Approximate values: calculated results with some random noise added.

As for the GaP/Si(001) heterojunction with Sb replacing an interfacial Si atom (0.84×10¹⁴ per cm²), the ΔE_seg (bulk Si → interface) with approximate DFT-r2SCAN comes out at about 0.02 eV.
Using approximate DFT-r2SCAN, we find that the interface segregation energy with respect to a bulk-like site in Si₀.₇₅Ge₀.₂₅ for Se substituting for Ge or Si at the Si₀.₇₅Ge₀.₂₅/Si(110) heterointerface (1.19×10¹⁴ per cm²) (remark: the alloy is an ordered stand-in) is about -0.01 eV.
Our approximate DFT-r2SCAN estimate of the interface segregation energy with respect to a bulk-like site in InP for the Sn-for-Al or Sn-for-In substitution at the heterointerface of In₀.₅Al₀.₅As on (001)-oriented InP (0.72×10¹⁴ per cm²) is about 0.0 eV.
Within the approximate DFT-r2SCAN approximation, the ΔE_seg (bulk Si → interface) for Bi replacing Ge or Si at the interface between Ge and the Si(111) substrate (1.95×10¹⁴ per cm²) takes the value about 0.01 eV.
With approximate DFT-HSE06, the interface segregation energy with respect to a bulk-like site in Si₀.₇₅Ge₀.₂₅ for interstitial hydrogen at the interface of Si₀.₇₅Ge₀.₂₅ grown on (110)-oriented silicon (1.19×10¹⁴ per cm²) (remark: the alloy is an ordered stand-in) is 0.1 eV.
